| formula | symmetry | functional | binding energy of the electron polaron [meV] |
|---|---|---|---|
| Ca5S3O14 | Cmce | ML-r2SCAN meta-GGA | 193 |
| orthorhombic CsScCdTe$_{3}$ | Cmcm | ML-r2SCAN+rVV10 and r2SCAN | 40 |
| rhombohedral RbZn$_{2}$(BS$_{3}$)Br$_{2}$ | R3m | ML-r2SCAN meta-GGA | 49 |
| tetragonal KLi$_{2}$BN$_{2}$ | I4/mmm | ML-r2SCAN meta-GGA | 133 |
| YHfO2N | I212121 | ML-r2SCAN meta-GGA | 139 |
| rhombohedral AgGdS$_{2}$ | R$\bar{3}$m | ML-r2SCAN meta-GGA | 55 |
| trigonal Ba$_{4}$Sr$_{8}$Ag$_{6}$As$_{7}$P$_{3}$ | P3 | ML-r2SCAN+rVV10 and r2SCAN | 17 |
| tetragonal Cu$_{2}$MgSnTe$_{4}$ | I$\bar{4}$2m | ML-r2SCAN meta-GGA | 3 |
| CH₃CoNa₃O₇P₂ | P2₁/m, No. 11 | ML-r2SCAN meta-GGA | 288 |
| orthorhombic CaGd$_{2}$O$_{4}$ | Pnma | ML-r2SCAN meta-GGA | 203 |
| rhombohedral Sb$_{2}$(SO$_{4}$)(TeO$_{3}$)$_{2}$ | R3 | ML-r2SCAN meta-GGA | 168 |
| monoclinic Ba$_{8}$Ti$_{2}$Ga$_{5}$As$_{12}$P | C2/m | ML-r2SCAN meta-GGA | 29 |
| Ca3AlHO4 | Pnma | ML-r2SCAN meta-GGA | 283 |
| NaDySe2 | R-3m | ML-r2SCAN meta-GGA | 49 |
| cubic K$_{6}$O(WO$_{4}$)$_{2}$ | Fm$\bar{3}$m | ML-r2SCAN meta-GGA | 149 |
| tetragonal LiMg$_{2}$InSe$_{4}$ | I$\bar{4}$2m | ML-r2SCAN+rVV10 and r2SCAN | 26 |